Predictions of a model fitted to DFT for possibly hypothetical materials (not simulated directly).

With ML-r2SCAN with HSE06 band edges, we obtain for the Mg(Cu) defect in ZnCu2GeS4 in No. 31 (growth conditions giving the lowest defect formation energy) (remark: further charges may be stable) a defect formation energy E^f for a mid-gap Fermi level of 0.88 eV.

With ML-r2SCAN+rVV10 with HSE06 band edges, we obtain for the Sn(Cs) defect in LuCsTe2 in No. 166 (growth conditions giving the lowest defect formation energy) (remark: further charges may be stable) a defect formation energy E^f for a mid-gap Fermi level of 0.98 eV.

Calculations on the Te(Ga) defect in chalcopyrite GaAgTe2 (growth conditions giving the lowest defect formation energy) with ML-r2SCAN with HSE06 band edges (remark: further charges may be stable) yield a defect formation energy E^f for a mid-gap Fermi level of 1.55 eV.

With ML-r2SCAN with HSE06 band edges, we obtain for F on Se's site in Ag2BeGeSe4 in I-4 (in the growth that favours it most) (remark: further charges may be stable) a defect formation energy E^f for a mid-gap Fermi level of 1.93 eV.

With ML-r2SCAN with HSE06 band edges, we obtain for the V(Se) defect in AlZn2SiPSe4 in No. 20 (growth conditions giving the lowest defect formation energy) (remark: further charges may be stable) a defect formation energy E^f for a mid-gap Fermi level of 2.20 eV.

With ML-r2SCAN with HSE06 band edges, we obtain for the Ga(In) defect in In2GaCu3Se6 in No. 5 (growth conditions giving the lowest defect formation energy) (remark: further charges may be stable) a defect formation energy E^f for a mid-gap Fermi level of 0.00 eV.

With ML-r2SCAN with HSE06 band edges, we obtain for K on Cu's site in K2Cu4S3 in C2/m (in the growth that favours it most) (remark: further charges may be stable) a defect formation energy E^f for a mid-gap Fermi level of 1.78 eV.

Calculations on Rb vacancy in RbTl2BO3 in Pmmn (in the growth that favours it most) with ML-r2SCAN with HSE06 band edges (remark: further charges may be stable) yield a defect formation energy E^f for a mid-gap Fermi level of 0.48 eV.

With ML-r2SCAN with HSE06 band edges, we obtain for the Sm(Lu) defect in LuF3 in No. 176 (growth conditions giving the lowest defect formation energy) (remark: further charges may be stable) a defect formation energy E^f for a mid-gap Fermi level of 0.18 eV.

Calculations on Be on Ga's site in Ga2O3 in C2/m (in the growth that favours it most) with ML-r2SCAN with HSE06 band edges (remark: further charges may be stable) yield a defect formation energy E^f for a mid-gap Fermi level of 1.40 eV.

With an ML model of the study of a defect (r2SCAN, against HSE06's band edges), we obtain for the H(i) defect in TaHoSr2O6 in No. 225 (remark: further charges may be stable) an energy of formation of the defect with the Fermi energy at the gap centre, in the growth limit that favours it of 0.95 eV.

Calculations on the Sb(Te) defect in Cs2Te3 in No. 36 (growth conditions giving the lowest defect formation energy) with ML-r2SCAN+rVV10 with HSE06 band edges (remark: further charges may be stable) yield a defect formation energy E^f for a mid-gap Fermi level of 0.54 eV.

Calculations on Te on Mo's site in ZnMoTeO6 in P21212 (in the growth that favours it most) with ML-r2SCAN+rVV10 with HSE06 band edges (remark: further charges may be stable) yield a defect formation energy E^f for a mid-gap Fermi level of 1.30 eV.

Calculations on the Mg(Al) defect in Al2SrS4 in No. 70 (growth conditions giving the lowest defect formation energy) with ML-r2SCAN with HSE06 band edges (remark: further charges may be stable) yield a defect formation energy E^f for a mid-gap Fermi level of 0.04 eV.

With ML-r2SCAN with HSE06 band edges, we obtain for B vacancy in Hf2B2O7 in P-1 (in the growth that favours it most) (remark: further charges may be stable) a defect formation energy E^f for a mid-gap Fermi level of 1.52 eV.

With ML-r2SCAN with HSE06 band edges, we obtain for the C(O) defect in W2O11P2 in No. 62 (growth conditions giving the lowest defect formation energy) (remark: further charges may be stable) a defect formation energy E^f for a mid-gap Fermi level of 3.34 eV.